# A fitted model's guesses for real and hypothetical materials (not first-principles results)

Compound & Symmetry & Theory & Estimated band-gap energy [eV] \\
\hline
Lu1 N3 Si1 Te7 & P6$_{3}$/mmc & ML-r2SCAN+rVV10 & 0.20 \\
Si4Te5Se3 & I-4 & ML-r²SCAN & 2.01 \\
CoSc$_{3}$P$_{2}$ & Pnma & ML-r²SCAN & 0.00 \\
ScRb$_{9}$O$_{4}$ & I4/mcm & ML-r2SCAN+rVV10 & 0.00 \\